These calculated values have been blurred a little, so none is exact

compound; symmetry; system; functional; remark; result
wurtzite GaN; P63mc; Mn on Ga's site; approximate HSE06; -; thermodynamic 0/-1 level above the valence band 1.5 eV
beta-Si3N4; -; C-on-N substitution with the Hf-on-Si substitution as its nearest neighbour; approximate HSE06; -; binding energy (positive if they attract) (C_N(-1) + Hf_Si(0) → C_N–Hf_Si(-1)) 0.33 eV
hexagonal La2O3; P-3m1; complex of the V_O defect and the N_O substitutional defect at nearest-neighbour separation; approximate HSE06; "N_O–v_O(+7) has rearranged away from the named sites; N_O–v_O(+7) may not be converged; N_O–v_O(+6) has rearranged away from the named sites; N_O–v_O(+6) may not be converged; a level of N_O–v_O may be missing"; energy of the +7/+6 transition above the valence band top 0.76 eV
β-Ga2O3; -; Al on Ga's site next to Fe on Ga's site; approximate HSE06; -; pair binding energy (Al_Ga(0) + Fe_Ga(+1) → Al_Ga–Fe_Ga(+1)) -0.05 eV